At the ML-r²SCAN level, an Ir$_{3}$Al/a-HfSiO$_{4}$ stack (remark: a learned potential made the glass) shows a unrelaxed work of separation of 1.42 J/m².
According to ML-r²SCAN, Rh3Au on amorphous HfO2 with 4.5 O/nm² between them (remark: a learned potential made the glass) has a unrelaxed work of separation of 2.05 J/m².
At the ML-r²SCAN level, a crystalline Zr$_{3}$WN$_{4}$/a-ZrO$_{2}$ stack, with 2 O/nm² at the interface (remark: a learned potential made the glass) shows a unrelaxed work of separation of 4.67 J/m².
At the ML-r²SCAN level, an Au$_{3}$Pt/a-HfSiO$_{4}$ stack (remark: a learned potential made the glass) shows a unrelaxed work of separation of 0.35 J/m².
At the ML-r²SCAN level, crystalline V3NbC4 on amorphous HfO2 with 7 O/nm² between them (remark: a learned potential made the glass) shows a unrelaxed work of separation of 2.93 J/m².
According to ML-r²SCAN, MoSi3 on amorphous ZrO2 with 2 O/nm² between them (remark: a learned potential made the glass) has a unrelaxed work of separation of 2.62 J/m².
According to ML-r²SCAN, crystalline Nb3Ta on amorphous Al2O3 with 7 O/nm² between them (remark: a learned potential made the glass) has a unrelaxed work of separation of 1.75 J/m².
At the ML-r²SCAN level, crystalline CoVC2 on amorphous Al2O3 with 2 O/nm² between them (remark: a learned potential made the glass) shows a unrelaxed work of separation of 2.27 J/m².
According to ML-r²SCAN, crystalline CuZn on amorphous Al2O3 (remark: a learned potential made the glass) has a unrelaxed work of separation of 0.78 J/m².
At the ML-r²SCAN level, a crystalline VNiN$_{2}$/a-Al$_{2}$O$_{3}$ stack (remark: a learned potential made the glass) shows a unrelaxed work of separation of 1.24 J/m².
At the ML-r²SCAN level, crystalline Mo3ZrN4 on amorphous Al2O3 (remark: a learned potential made the glass) shows a unrelaxed work of separation of 1.65 J/m².
At the ML-r²SCAN level, a NbZr/a-HfSiO$_{4}$ stack, with 4.5 O/nm² at the interface (remark: a learned potential made the glass) shows a unrelaxed work of separation of 2.17 J/m².
At the ML-r²SCAN level, an AlSr/a-Al$_{2}$O$_{3}$ stack (remark: a learned potential made the glass) shows a unrelaxed work of separation of 1.93 J/m².
At the ML-r²SCAN level, a largely disordered Zr$_{3}$Zn/a-ZrO$_{2}$ stack, with 4.5 O/nm² at the interface (remark: a learned potential made the glass) shows a unrelaxed work of separation of 3.90 J/m².
At the ML-r²SCAN level, a crystalline NbZr/a-ZrO$_{2}$ stack (remark: a learned potential made the glass) shows a unrelaxed work of separation of 3.96 J/m².
At the ML-r²SCAN level, a TaTc/a-Al$_{2}$O$_{3}$ stack (remark: a learned potential made the glass) shows a unrelaxed work of separation of 2.65 J/m².